Estimated by a model fitted to DFT

Crystal; Symmetry; System; Theory; Remark; (2+/+) defect level above the top of the valence band [eV]
diamond cubic Si; Fd-3m, No. 227; interstitial vanadium atom adjacent to a substitutional Se atom; surrogate HSE06; shallow levels aren't counted; 0.12